Estimates, from a fitted model

# ML-estimated characteristic Debye temperature [kelvin]; ML-estimated atomic volume Ω [Å³]; ML-estimated thermal conductivity λ [W m⁻¹ K⁻¹]
TiGeRh, 361 14.95 5.0
Rb₂Ti₂Cr₂OF₂, 302 17.27 2.8
Zn₁.₂Mn₁.₈P, 369 14.27 4.8
Zr₂Ni₀.₄₇Fe₀.₅₃, 235 18.78 6.4
P-6 Pr₂Mg₃Cu₉As₇, 287 16.89 5.0
AlPtO₄, 570 9.75 26
Te₀.₉₈Se₀.₀₂As₁.₅₈S₀.₃₉, 207 25.4 0.72
NiPH₇C₃NO₅, 414 9.12 2.4
K₂Ti₂Sb₂O, 194 24.3 1.8
HfMnNi₂, 287 14.03 21
In₅Co₂, 278 19.42 6.3
Ge₀.₉Sn₀.₁Te, 206 27.7 1.2
V₂CoH₄Si₄N₂O₆, 517 11.78 4.0
Ti₄ZnBi₂, 268 19.60 2.7
ErAl₂Si₂, 381 19.71 39
BiInSe, 146 30.0 1.4